# Machine-learning estimates for known or invented materials (not calculations)

We ran ML-r2SCAN on cubic mercury nickel arsenide (Hg6Ni16As7) [Fm-3m] (remark: without LO-TO splitting) and found that its ω_max(Γ) is 282 cm⁻¹.
When tetragonal potassium strontium manganese fluoride (K2SrMnF6) [P4/mmm] is calculated with ML-r²SCAN+U, the electron effective mass m* is 0.55 m_e.